Surrogate-model predictions

cubic Y2O3 [Ia-3], As on Y's site next to B on Y's site by ML-HSE06 (remark: shallow levels aren't counted) -> energy of the 0/-2 transition above the valence band top 4.21 eV
GaP, +3 state of the interstitial Nb atom, zinc-blende by estimated r2SCAN -> migration energy 1.7 eV
β-Ga2O3, complex of a F_O substitution and an extra, interstitial N atom by estimated HSE06 (remark: shallow levels aren't counted) -> E(+2/+1) − E_VBM 1.87 eV
GaN [P63mc], 0 state of interstitially diffusing W, wurtzite by ML-predicted HSE06 -> hopping barrier for long-range diffusion 1.7 eV
2H-WS2 [P63/mmc], F_S-Sn_W complex by ML-HSE06 -> binding energy for E_F pinned at the conduction band's bottom 0.9 eV
ZnS [F-43m], yttrium hopping via vacancies, zinc-blende, on Zn's site, paired with a vacancy of Zn, charge -1 by ML-estimated r2SCAN -> migration energy 1.71 eV
quartz (SiO2) [P3221], 1NN complex of one Al atom in place of a host Si atom with a single Si vacancy by surrogate HSE06 (remark: shallow levels aren't counted) -> transition level above valence band (-3/-4) 6.11 eV
diamond cubic Si, extra F atom between lattice sites paired with an extra N atom between lattice sites at nearest-neighbour distance by ML-estimated HSE06 -> binding energy in the neutral charge state 2.43 eV
B4 ZnO, H_i defect with the Lu-on-Zn substitution as its nearest neighbour by ML-predicted HSE06 -> neutral complex dissociation energy -0.27 eV
wurtzite AlN [P63mc], Hf on Al's site next to Mo on Al's site by estimated HSE06 (remark: shallow levels aren't counted) -> charge transition level (+4/+3) below the conduction band minimum 5.27 eV
wurtzite BeO, As atom occupying a Be site next to a Ni atom occupying a Be site by ML-predicted HSE06 -> complex binding energy for total charge +1 0.15 eV
GeO2, Ba_Ge–V_Ge pair in charge state -6, rutile by surrogate r2SCAN -> hopping barrier for long-range diffusion 2.69 eV
rhombohedral LaAlO3 [R-3c], V_Al defect next to interstitial Mn by ML-predicted HSE06 -> pair binding energy at total charge +2 4.09 eV
4H-SiC, 1NN complex of an extra H atom between lattice sites with the N-on-Si substitution by surrogate HSE06 (remark: shallow levels aren't counted) -> 0/-1 ionization level above the VBM 2.93 eV
2H-WSe2 [P63/mmc], nearest-neighbor pair of a Ti atom occupying a W site and C substituting for Se by surrogate HSE06 (remark: shallow levels aren't counted) -> E(0/-1) − E_VBM 0.23 eV
ceria (CeO2) [Fm-3m], P on Ce's site next to a vacancy of O by estimated HSE06 (remark: shallow levels aren't counted) -> +3/+1 charge-state transition energy above the VBM 2.7 eV
C [Fd-3m], interstitial Cr atoms [+1], diamond-cubic by ML-r2SCAN -> diffusion barrier 1.95 eV
2H-MoS2, interstitial Cu paired with a Cu atom at an interstitial site by estimated HSE06 (remark: shallow levels aren't counted) -> transition level above valence band (+2/0) 0.64 eV
hexagonal La2O3, missing O atom next to an extra, interstitial K atom by estimated HSE06 (remark: shallow levels aren't counted) -> E(+1/-1) − E_VBM 4.78 eV
α-Al2O3 [R-3c], N replacing an O atom next to interstitial F by ML-HSE06 (remark: shallow levels aren't counted) -> charge transition level (+2/+1) below the conduction band minimum 6.44 eV
monoclinic HfO2, sodium on the hafnium site beside calcium on the hafnium site by ML-estimated HSE06 -> binding energy for Ca_Hf(-2) + Na_Hf(-3) → Ca_Hf–Na_Hf(-5) -1.16 eV
zinc-blende GaSb, complex of a C_Sb substitution and fluorine in place of one antimony atom by ML-predicted HSE06 -> energy lowering upon pairing, C_Sb(-1) + F_Sb(+1) → C_Sb–F_Sb(0) 0.36 eV
monoclinic ZrO2 [P21/c], nearest-neighbour configuration of Cd substituting for Zr and Ti at a site normally held by Zr by surrogate HSE06 (remark: shallow levels aren't counted) -> thermodynamic +1/0 level above the valence band 0.44 eV
NiSi2, vacancy-mediated W_Si (V_Si partner), fluorite-type by ML-r2SCAN -> hopping barrier for long-range diffusion 2.2 eV
InGaZnO4 [P2/m], first-neighbour pair formed by As substituting for Ga and one Hf atom in place of a host Ga atom, an ordered alloy by ML-predicted HSE06 (remark: shallow levels aren't counted) -> (+3/+1) level measured from the valence band maximum 2.33 eV
Ge-I, F_Ge substitutional defect with an interstitial Li atom as its nearest neighbour by ML-estimated HSE06 (remark: shallow levels aren't counted) -> 0/-1 level, VBM-referenced 0.71 eV
rutile SnO2, Se_O substitutional defect and Fe occupying one Sn site side by side by ML-estimated HSE06 -> association energy for Fe_Sn(+2) + Se_O(+2) → Fe_Sn–Se_O(+4) 0.52 eV
ZnTe [F-43m], Ag(i)(+2), zinc-blende by surrogate HSE06 -> migration barrier 0.46 eV
beta-Si3N4 [P63/m], complex of carbon at a silicon site and potassium on the silicon site by estimated HSE06 -> pair binding energy at total charge +1 2.24 eV
MgO [Fm-3m], extra N atom between lattice sites paired with one Fe atom in place of a host Mg atom at nearest-neighbour distance by ML-predicted HSE06 -> binding energy (positive if they attract) (Fe_Mg(+1) + N_i(0) → Fe_Mg–N_i(+1)) 0.75 eV
Y3Al5O12, interstitial Br atom [-1], garnet by estimated r2SCAN -> migration barrier 1.1 eV
cubic In2O3, S_O-Cr_i complex by estimated HSE06 -> association energy for S_O(0) + Cr_i(0) → S_O–Cr_i(0) 0.28 eV